Rough figures, taken from calculations and perturbed at random.

The approximate HSE06 segregation energy (from the interior of Ge) for Tl substituting for Ge or Si at the Ge/Si(110) heterointerface (1.59 x 10^14 cm^-2) is 0.02 eV.
We consider the (V_N + Be_B) complex in c-BN, for which the approximate HSE06 transition level above valence band (+1/0) is 1.55 eV.
The binding energy (positive if they attract) (between neutral defects) that approximate HSE06 assigns to the (Zr_Hf + Al_Hf) complex in baddeleyite-type HfO₂ is 0.2 eV.
Q: What is the approximate HSE06 binding energy (positive if they attract) (Al_Ga(0) + F_i(0) → Al_Ga–F_i(0)) for Al on Ga's site next to interstitial F in InGaZnO4 (P2/m, an ordered alloy) (remark: Al_Ga–F_i can rearrange into a lower defect; F_i can rearrange into a lower defect)? A: 0.3 eV.
With approximate r2SCAN+rVV10 with HSE06 band edges, the valence offset (film less substrate) for the Ca₄Sb₂O(001) (I4/mmm)/CdTe(100) (F4̄3m) heterojunction is about 0.59 eV.
Within approximate HSE06, the binding energy (positive if they attract) (between neutral defects) for the (Ti_Mg + Ga_Mg) complex in rock-salt MgO comes to about 0.63 eV.
The segregation energy (from the interior of In0.5Al0.5As) that approximate HSE06 assigns to interstitial H at the In₀.₅Al₀.₅As/In₀.₅Ga₀.₅As(001) interface (1.44 x 10^14 cm^-2) is about -0.3 eV.
